Calculated results with some random noise added

Calculations on Zn on Ga's site next to a vacancy of Ga in wurtzite GaN (P63mc) with approximate DFT-HSE06 (remark: Zn_Ga–v_Ga(+1) can rearrange into a lower defect; the host may rearrange around Zn_Ga–v_Ga(+1); Zn_Ga–v_Ga(0) can rearrange into a lower defect; the host may rearrange around Zn_Ga–v_Ga(0); Zn_Ga–v_Ga can rearrange into a lower defect) yield an E_CBM - E(+/0) of 2.22 eV.